Estimated by a model fitted to DFT

{"formula": "film of cubic LaPt2(110) on cubic zinc selenide (100)", "xc": "ML-r2SCAN+rVV10", "remark": "this method failed a lab check: work of separation", "work of separation [J/m2]": 1.49}
{"formula": "film of tetragonal dizirconium silicide (101) on monoclinic Ni3Sn4(100)", "xc": "ML-r2SCAN+rVV10", "work of separation [J/m2]": 3.28}
{"formula": "film of hexagonal hafnium(0001) on cubic PaIr3(111)", "xc": "ML-r2SCAN+rVV10", "work of separation [J/m2]": 4.9}
{"formula": "Fm-3m PaN(111) on R3m InSe(0001)", "xc": "ML-r2SCAN+rVV10", "remark": "this method failed a lab check: work of separation", "work of separation [J/m2]": 2.11}
{"formula": "CuZn(110) bonded to WC-ended ditungsten carbide (110) (ζ-Fe2N structure)", "xc": "ML-r2SCAN+rVV10", "remark": "this method has passed no lab check, and failed one on pairs that react", "work of separation [J/m2]": 3.2}
{"formula": "C2/m Ni3Sn4(20-1) on P-3m1 La2O2S(0001)", "xc": "ML-r2SCAN+rVV10", "remark": "this method failed a lab check: work of separation", "work of separation [J/m2]": 0.85}
{"formula": "film of orthorhombic Ir2Si(001) on tetragonal zinc cyanamide (110)", "xc": "ML-r2SCAN+rVV10", "remark": "this method failed a lab check: work of separation", "work of separation [J/m2]": 0.96}
{"formula": "film of cubic hafnium carbide (100) on tetragonal magnesium germanium phosphide (001)", "xc": "ML-r2SCAN+rVV10", "remark": "this method failed a lab check: work of separation", "work of separation [J/m2]": 1.7}